These calculated values have been blurred a little, so none is exact

When a complex of Al substituting for Ge and Si on the Ge site in α-quartz GeO2 is calculated with approximate HSE06, the binding energy associated with Al_Ge(0) + Si_Ge(0) → Al_Ge–Si_Ge(0) is 0.16 eV.
We ran approximate HSE06 on Sn on Ga's site next to Ti on Ga's site in β-Ga2O3 and found that its energy lowering upon pairing, Sn_Ga(+1) + Ti_Ga(+1) → Sn_Ga–Ti_Ga(+2) is -0.72 eV.
When a nearest-neighbor pair of Te on the Si site and an In atom occupying a Si site in silicon is calculated with approximate HSE06, the fixed-charge binding energy for In_Si(-1) + Te_Si(+1) → In_Si–Te_Si(0) is 1.18 eV.
We ran approximate HSE06 on Ga at a Zr site beside substitutional Cl on the O sublattice in monoclinic ZrO2 (space group P21/c) (remark: the host may rearrange around Cl_O–Ga_Zr(+4); the host may rearrange around Cl_O(+3); the host may rearrange around Ga_Zr(+1)) and found that its binding energy (positive if they attract) (Cl_O(+3) + Ga_Zr(+1) → Cl_O–Ga_Zr(+4)) is 2.18 eV.